* Ti5TaC5 (Cm), C diffusion via vacancies, path: the easiest: ML-r2SCAN on a learned potential's paths migration energy barrier 4.3 eV
* LaSc3O6 (Ia-3), O diffusion via vacancies, ion charge: -2, path: the easiest: ML-HSE06 on a learned potential's paths migration energy barrier 0.6 eV